# Machine-learning estimates for possibly hypothetical materials (not simulated directly)

a-Se52Ge23Te16As9 by an ML model of a learned potential -> dens. 4.33 g/cm^3
a-S49Ge46Ga5 by an ML model of a learned potential -> dens. 3.64 g/cm^3